Surrogate-model predictions

[ML-DFT-r2SCAN] 36.9Ga2O3–29.7Bi2O3–13.5Al2O3–19.8TiO2 glass (mol%) (remark: a learned potential made the glass): static relative permittivity = 17.3